Surrogate-model predictions

When Sn diffusing interstitially in aluminium arsenide (q=0) is calculated with surrogate DFT-r2SCAN, the migration barrier is 1.15 eV. We ran estimated DFT-r2SCAN on vanadium diffusing interstitially in tetragonal zirconium(IV) oxide [P42/nmc, no. 137] (q=+2) and found that its migration barrier is 2.52 eV. When Pt diffusing interstitially in β-trisilicon tetranitride [P63/m, no. 176] (q=+2) is calculated with ML-DFT-HSE06, the migration barrier is 0.71 eV. When Ta migration by the interstitial mechanism in HfSiO4 [I41/amd] (zircon-type, charge +3) is calculated with ML-estimated DFT-r2SCAN, the migration barrier is 0.73 eV. When Pt diffusing interstitially in rutile titanium(IV) oxide [P42/mnm, no. 136] (q=0) is calculated with ML-estimated DFT-HSE06, the migration barrier is 1.1 eV. We ran estimated DFT-r2SCAN on Ru diffusing interstitially in gallium monophosphide (q=+2) and found that its migration barrier is 1.4 eV. We ran ML-DFT-r2SCAN on Ar migration by the interstitial mechanism in Y2O3 [Ia-3] (bixbyite, charge 0) and found that its migration barrier is 1.31 eV. We ran surrogate DFT-r2SCAN on vacancy-assisted diffusion of substitutional vanadium on Ir sites in iridium and found that its migration barrier is 2.33 eV. We ran ML-estimated DFT-r2SCAN on W diffusing interstitially in zinc telluride (q=+6) and found that its migration barrier is 1.99 eV. When S migration by the interstitial mechanism in ZrSiO4 [I41/amd] (zircon-type, charge 0) is calculated with ML-estimated DFT-HSE06, the migration barrier is 0.43 eV. We ran ML-DFT-r2SCAN on Fe migration by the interstitial mechanism in SiO2 [P3221] (α-quartz, charge 0) and found that its migration barrier is 0.29 eV. We ran ML-DFT-HSE06 on Pt diffusing interstitially in zincblende boron monoarsenide [F-43m, no. 216] (q=0) and found that its migration barrier is 1.29 eV.